Mn4Sb2S7 [No. 2] by ML-r2SCAN+rVV10 → G-modulus 27.5 GPa
crystalline IrN/a-HfO2 by ML-r2SCAN (remark: a learned potential made the glass; this method failed a lab check) → effective work function 4.70 eV
MgZnIn2GeTe3 [No. 7] by ML-DD-r2SCANH with spin-orbit coupling → predicted VBM–CBM gap 1.29 eV
largely disordered Ca3Sc on amorphous ZrO2 with 4.5 O/nm² between them by ML-r2SCAN (remark: a learned potential made the glass; this method failed a lab check) → effective work function 3.47 eV
a-Zr-La-Bi-O (cation ratio Zr:La:Bi = 62:31:7) by ML-r2SCAN+rVV10 (remark: a learned potential made the glass) → formation energy per atom -3.57 eV/atom
ordered Ga0.5Al0.5Sb [No. 160], silicon at the gallium position, in the growth regime where the defect forms most readily by ML-r2SCAN+rVV10 with HSE06 band edges (remark: further charges may be stable) → formation energy with the Fermi level at midgap 0.72 eV
ordered BeTe0.25Se0.75 [No. 8], tellurium-on-beryllium antisite defect by ML-HSE06 (remark: further charges may be stable) → (+/0) level relative to the valence band maximum 0.88 eV
Zr4TiZn [No. 123] by ML-r2SCAN → predicted VBM–CBM gap 0.00 eV
La2MoO4(SeO3)2 [No. 2] by ML-HSE06 → ε_∞ 3.64
VB2(10-12) contact on PbS(110) by ML-r2SCAN+rVV10 with HSE06 band edges (remark: this method failed a lab check) → barrier height Φ_Bn -0.26 eV
amorphous Hf64Ti26Ge10 oxide by ML-r2SCAN+rVV10 (remark: a learned potential made the glass) → formation energy per atom -3.43 eV/atom
La3ScMg2 [No. 65], (0 1 0) surface by ML-r2SCAN → work function φ 3.05 eV
amorphous germanium-silicon-sulfur (14 at.% Ge, 18 at.% Si and 68 at.% S) by ML-r2SCAN+D3 (remark: a learned potential made the glass) → formation energy per atom -0.45 eV/atom
tellurium(IV) oxide [No. 61], fluorine at the tellurium position, in the growth regime where the defect forms most readily by ML-r2SCAN+rVV10 with HSE06 band edges (remark: further charges may be stable) → formation energy with the Fermi level at midgap 2.67 eV
Ru4Al3K [No. 166] by ML-r2SCAN → plasma frequency ω_p 4.29 eV
LaBrO3 [No. 11] by ML-r2SCAN → m_h* 1.79 m_0
O-terminated diamond(111)/La3Sn7 interface by ML-r2SCAN with HSE06 band edges (remark: this method failed a lab check) → barrier height Φ_Bn 4.43 eV
BP(001)/Tl interface by ML-r2SCAN → areal energy density of the interface 1.13 J/m2
K2Y3In2Te3Cl7 [No. 59] by ML-r2SCAN+rVV10 → m_h* 0.68 m_0
CoAl(110)/Y2Si2O7(110) (thortveitite structure) by ML-r2SCAN+rVV10 with HSE06 band edges → barrier height Φ_Bn 2.35 eV
Al2S3 [Cc], (221) surface, from the bulk band edges by ML-HSE06 → ionization energy 7.02 eV
Tl(0001)/HfSiO4(100) (zircon structure) by ML-r2SCAN+rVV10 (remark: this method failed a lab check) → interfacial work of separation 0.47 J/m2
amorphous As41Sr30Y29 oxide by ML-r2SCAN (remark: a learned potential made the glass) → formation energy per atom -2.87 eV/atom
MnTa3(PO4)6 [P1] by ML-r2SCAN+U and HSE06 → static relative permittivity 9.5